ML estimates (not first-principles results)

glassy Hf₁₆Ge₈Te₁₀Se₆₆ (at.%); ML-r²SCAN+rVV10 (remark: a learned potential made the glass); density 5.66 g/cm³
glassy In₂₉S₇₁ (at.%); ML-r²SCAN+rVV10 (remark: a learned potential made the glass); density 3.75 g/cm³
glassy Ga₃₈Sn₂₃Se₃₉ (at.%); ML-r²SCAN+rVV10 (remark: a learned potential made the glass); density 5.28 g/cm³
amorphous Fe76B11Ta13; ML-r²SCAN (remark: a learned potential made the glass); density 9.34 g/cm³